Surrogate-model predictions

Within estimated HSE06, one Li atom in an interstitial position and the Be interstitial on neighbouring sites in α-quartz SiO2 in P3221 (remark: shallow levels aren't counted) is found to have a +1/-1 transition level relative to the CBM (downward) of 0.97 eV.
Within ML-estimated HSE06, Zr substituting for Si paired with a Li_i interstitial in β-Si3N4 is found to have a binding energy of the -2 complex of 0.79 eV.
Within surrogate HSE06, O at an interstitial site with the Fe interstitial as its nearest neighbour in 2H-AlN (remark: shallow levels aren't counted) is found to have a transition level above valence band (+1/0) of 2.52 eV.
Interstitial Ni adjacent to an interstitial Cu atom in monoclinic HfO2 in P21/c was studied in ML-estimated HSE06 (remark: shallow levels aren't counted), where its transition level above valence band (+2/+1) equals 2.96 eV.
Within surrogate HSE06, the W interstitial in the +6 charge state in θ-Al2O3 is found to have a migration enthalpy of 2.63 eV.
Within ML-predicted HSE06, substitutional Ag on the Ga site and the Ti_In substitutional defect on neighbouring sites in crystalline InGaZnO4, with Ga and Zn ordered in rows (remark: shallow levels aren't counted) is found to have a (+2/+1) level measured from the valence band maximum of 0.18 eV.
Within ML-HSE06, the F_As-I_As pair in CuAu-I ordered InGaAs2 (an ordered alloy) is found to have a binding energy (attraction positive) for F_As(0) + I_As(+2) → F_As–I_As(+2) of 0.61 eV.
The Ni-on-B substitution with substitutional Sn on the B site as its nearest neighbour in zinc-blende BAs was studied in ML-predicted HSE06, where its binding energy for E_F pinned at the conduction band's bottom equals 0.31 eV.